Estimated by a model fitted to DFT

4H-SiC (space group P63mc), nearest-neighbour pair of the Al-on-Si substitution and one N atom in an interstitial position / ML-estimated HSE06 (remark: shallow levels aren't counted) / energy of the +2/+1 transition above the valence band top 0.15 eV
alpha-Al2O3, nearest-neighbor pair of an extra, interstitial N atom and Zr in place of one Al atom / ML-predicted HSE06 (remark: shallow levels aren't counted) / transition level above valence band (+2/+1) 2.15 eV
Ga2O3 (space group C2/m), vanadium migration by the interstitial mechanism, β-phase, charge +1 / ML-estimated r2SCAN / migration barrier 0.83 eV
SiO2, interstitial H atom [+1], α-quartz / ML-HSE06 / energy barrier for diffusion (excluding formation) 0.6 eV
monoclinic HfO2, complex of Re in place of one Hf atom and Sc in place of one Hf atom / ML-estimated HSE06 / reaction energy gain for Re_Hf(-1) + Sc_Hf(-1) → Re_Hf–Sc_Hf(-2) -0.13 eV
wurtzite GaN, nearest-neighbor pair of interstitial C and F at a N site / ML-predicted HSE06 / binding energy associated with F_N(+1) + C_i(0) → F_N–C_i(+1) 2.34 eV
rutile GeO2, Ag_Ge-V_O complex / ML-HSE06 (remark: shallow levels aren't counted) / transition level above valence band (0/-1) 1.25 eV
rutile SnO2, Nb substituting for Sn beside C in place of one O atom / ML-estimated HSE06 (remark: shallow levels aren't counted) / location of ε(+5/+3) above the valence band edge 1.23 eV
diamond cubic Si, extra, interstitial Co atom beside K substituting for Si / ML-estimated HSE06 / binding energy for K_Si(-1) + Co_i(+1) → K_Si–Co_i(0) 1.26 eV
zinc-blende GaP (space group F-43m), nearest-neighbour configuration of La on the Ga sublattice and Al at a site normally held by Ga / ML-predicted HSE06 / binding energy of the pair in charge state 0 0.06 eV